Estimates, from a fitted model

# ML-estimated Young's modulus [gigapascals]; ML-estimated thermal conductivity [W m⁻¹ K⁻¹]; ML-estimated formation enthalpy [eV/atom]
VTiNbZrTaC5: 460 15.6 -0.80
Ti0.27Hf0.09Ta0.43V0.21C: 480 15.1 -0.79
Ag2PClO3: 32 0.74 -1.45
Hf0.9Nb0.1B2 (P6/mmm, No. 191): 537 88 -1.07
SnCuFe: 130 18.5 0.00
Fe4C: 180 13.5 0.05
Ge13O: 90 4.42 -0.12
Ba0.92Ni4Sb7.2Sn4.8: 110 14.6 -0.31
Mg0.96Fe0.04B2: 270 84 -0.22
Mo5SiV2: 320 28.5 -0.28
Ni3.04In0.0176Al0.8624Ta0.08: 220 20.8 -0.39
Hg4Ga2ZnS8: 54 0.81 -0.54
Fe0.96Ni0.04: 190 64 0.02
V2Si4O5: 220 6.3 -2.04
RuMn: 260 38.5 -0.09
Nb0.94Tb0.06C0.996: 450 33.3 -0.70